Neural-network predictions for known or invented materials (not first-principles results):

[ML-r²SCAN+rVV10] amorphous Hf27.8Al10.3O43.3N18.6 (remark: a learned potential made the glass): Young modulus = 165 GPa
[ML-r²SCAN+rVV10] amorphous Cu51W49 oxide (remark: a learned potential made the glass): density = 5.90 g/cm3
[ML-r²SCAN+rVV10] film of monoclinic Co₂Al₉(001) on cubic AlSb(110) (remark: this method failed a lab check): W_sep = 1.48 J m-2
[ML-r²SCAN with hybrid band edges] amorphous Sc1S0.91N0.39 on Ge (remark: a learned potential made the glass; this method failed a lab check): conduction band offset (Sc₁S₀.₉₁N₀.₃₉ relative to Ge) = 1.47 eV
[ML-r²SCAN+rVV10] bilayer SrHfI6 (remark: this method failed a lab check): work of separation W_sep = 0.208 J m-2
[ML-HSE06 hybrid DFT] TlPrP₂S₇(111) surface (#14), from the bulk band edges (remark: 4f levels left out): IP = 6.59 eV
[ML-r²SCAN+rVV10 with HSE06 band edges] CsTeSe₃ (#14), I-on-Se substitution (remark: further charges may be stable): (+/0) defect level above the top of the valence band = 0.50 eV
[ML-r²SCAN with HSE06 band edges] AlF3 (Cmcm), Cl on F's site, in the growth that favours it most (remark: further charges may be stable): formation energy ΔE_f with the Fermi level at the center of the bandgap = 0.82 eV